Surrogate-model predictions

Within ML-predicted HSE06, a cadmium atom occupying a silicon site next to scandium substituting for silicon in 4H-SiC (remark: shallow levels aren't counted) is found to have a transition level above valence band (0/-1) of 0.57 eV.
The As_O-Y_Hf complex in HfO2 [Pca21] was studied in ML-HSE06, where its binding energy (positive if they attract) (As_O(-1) + Y_Hf(-1) → As_O–Y_Hf(-2)) equals -0.21 eV.